Neural-network predictions for possibly hypothetical materials

## melt-quenched amorphous Ni57Fe28Ta15
ML-r²SCAN results
remark: a learned potential made the glass
energy of formation from the elements: -0.01 eV atom⁻¹

## Th2HfNbSb2 in Immm
ML-r²SCAN results
plasma frequency: 3.24 eV

## Al2SiSe in I-42d, (110) surface
an ML model of the study of adsorption in HSE06 (starting from r2SCAN+rVV10's structures) results
S adsorption energy (HSE06): -0.90 eV

## Cu2Fe2OSe2F2 in P-1
ML-r²SCAN results
formation enthalpy: -1.11 eV atom⁻¹

## Pd(111) on a ScAl3(111) substrate
ML-r2SCAN+rVV10 results
remark: this method failed a lab check
separation work: 4.61 J m⁻²

## amorphous Mg64Si26Y10 oxide
ML-HSE06 results
remark: a learned potential made the glass
estimated E_g including tail states: 5.09 eV

## Cu2CdHfS4 in P-42m
ML-r2SCAN+rVV10 results
average LTC at 300 K excluding isotope scattering, from r2SCAN Boltzmann transport calculations: 2.71 W m-1 K-1

## In0.25Al0.75As/Al0.5625Ga0.4375As0.4375Sb0.5625 heterostructure on GaAs0.5Sb0.5(001)
ML-HSE06 + SOC results
remark: this method failed a lab check
valence band discontinuity ΔE_v (positive if higher in the first layer): -0.58 eV

## (10-10)-oriented SrMg(CO3)F2 surface in P63/m, from the bulk band edges
ML-r²SCAN results
ionization potential: 7.26 eV

## YInP2 in P3m1
ML-r²SCAN results
estimated electronic band gap: 1.10 eV

## crystalline Lu3Ni on amorphous HfO2
ML-r²SCAN results
remark: a learned potential made the glass; this method failed a lab check
effective gate work function φ_m,eff: 3.35 eV

## AlSb/InP heterostructure on GaSb(001)
ML-HSE06 + SOC results
remark: this method failed a lab check
valence band discontinuity ΔE_v (positive if higher in the first layer): 0.44 eV